Machine-learning estimates, not calculations

Compound  Space group  System  Functional  Result
α-quartz SiO2  -  single O interstitial adjacent to the F interstitial  estimated HSE06  complex binding energy, F_i(-1) + O_i(0) → F_i–O_i(-1) 0.91 eV
alpha-Al2O3  R-3c  Si on the Al sublattice and a single Cd atom replacing Al on neighbouring sites  ML-HSE06  stabilization energy of the pair in Cd_Al(0) + Si_Al(+1) → Cd_Al–Si_Al(+1) 0.22 eV